crystal & functional & remark & E$_{form}$ [eV atom⁻¹] \\
\hline
non-crystalline Si$_{0.64}$Sc$_{0.19}$Mg$_{0.17}$O$_{1.735}$ & ML-r2SCAN meta-GGA & a learned potential made the glass & -3.0 \\